Al, palladium dissolved at low concentration / ML-r²SCAN / ΔH_sol (elemental solute reference) -1.48 eV
KTl7U2O10 (P1), N on O's site / an ML model of the study of a defect (r²SCAN, against HSE06's band edges) (remark: further charges may be stable) / defect formation enthalpy at mid-gap EF under the growth conditions most favourable to the defect 3.16 eV
TiN(001) on Ta3N5(011) (pseudobrookite structure) / ML-r²SCAN+rVV10 (remark: this method failed a lab check) / work of separation W_sep 1.26 J/m2
tetragonal MgYCaSrN3 (P4/mmm, #123) / ML-r²SCAN / electronic dielectric permittivity εel (r2SCAN meta-GGA) 6.42
tetragonal CaSe (P4_2/mbc, #135), Tb(Ca) / ML-HSE06 (remark: further charges may be stable; 4f levels left out) / (+/0) charge transition level above the VBM 2.92 eV
orthorhombic InS (Pnnm, #58) / ML-r²SCANh (remark: without LO-TO splitting) / maximum zone-center phonon frequency (no LO-TO splitting) 334 cm-1
K2Cu3(SeO3)4 (C2/m), at 300 K / ML-r²SCAN+U / lattice thermal conductivity without isotope scattering 1.17 W/m-K
orthorhombic In9Co4Y11 (Cmmm, #65) / ML-r²SCAN / rigidity modulus 39.4 GPa